Estimated by a model fitted to DFT

1. orthorhombic Pd3S(001)/inverse perovskite K3AuO(110): ML-estimated r2SCAN+rVV10 (remark: this method failed a lab check: work of separation) work of separation 1.5 J/m²
2. hexagonal YB2(10-11)/tetragonal YB4(001): ML-estimated r2SCAN+rVV10 work of separation 4.1 J/m²
3. hexagonal Mo2GaC(10-10)/tetragonal NbRu(101): ML-estimated r2SCAN+rVV10 work of separation 3.6 J/m²
4. C2/m TaSb2(20-1) on I-42d SiO2(110): ML-estimated r2SCAN+rVV10 (remark: this method failed a lab check: work of separation) work of separation 1 J/m²
5. rhombohedral RbLaS2(10-14)/cubic FeSi(110): ML-estimated r2SCAN+rVV10 work of separation 1 J/m²
6. Fm-3m PaAs(100) on I4/mmm TiH2(101): ML-estimated r2SCAN+rVV10 work of separation 1.4 J/m²
7. orthorhombic HfSi2(021)/C49 ZrSi2(010): ML-estimated r2SCAN+rVV10 work of separation 3 J/m²
8. cubic RuTe2(100)/cubic LaP(100): ML-estimated r2SCAN+rVV10 work of separation 0.7 J/m²
9. tetragonal WB(001)/orthorhombic Pt2Ge3(100): ML-estimated r2SCAN+rVV10 work of separation 2.9 J/m²
10. rhombohedral Sb2Te3(0001)/cubic SrO(100): ML-estimated r2SCAN+rVV10 work of separation 0.4 J/m²
11. tetragonal Ir3Si(001)/cubic Cu3VS4(110): ML-estimated r2SCAN+rVV10 (remark: this method failed a lab check: work of separation) work of separation 1.9 J/m²
12. I41/amd Mo2N(001) on Pnnm PtGe2(110): ML-estimated r2SCAN+rVV10 work of separation 2.6 J/m²
13. tetragonal WSi2(001)/wurtzite-stannite Cu2HgSiS4(110): ML-estimated r2SCAN+rVV10 (remark: this method failed a lab check: work of separation) work of separation 1.3 J/m²
14. cubic BaS(100)/orthorhombic YF3(010): ML-estimated r2SCAN+rVV10 work of separation 0.4 J/m²
15. tetragonal Hf5Te4(110)/rhombohedral ZnSnF6(01-12): ML-estimated r2SCAN+rVV10 (remark: this method failed a lab check: work of separation) work of separation 0.8 J/m²
16. tetragonal Pt2Si(100)/orthorhombic Sr3Sn2O7(100): ML-estimated r2SCAN+rVV10 (remark: this method failed a lab check: work of separation) work of separation 1.2 J/m²